rhombohedral Cd2UVO6 (R3, no. 146) by ML-r²SCAN shifted to the HSE06 gap -> refractive index along the c axis at 589 nm 2.36
monoclinic La2ScZrP4 (P2/m, no. 10) by ML-r2SCAN -> opaque-surface solar absorptance α_sol 61.2 %
tetragonal La6Zn10In3Ni8 (P4mm, no. 99) by ML-r2SCAN -> Young's modulus of elasticity 69 GPa
tetragonal Y4ScS4 (I4/m, no. 87) by ML-r2SCAN -> figure of merit ρ0λ 20.4 ×10⁻¹⁶ Ω m²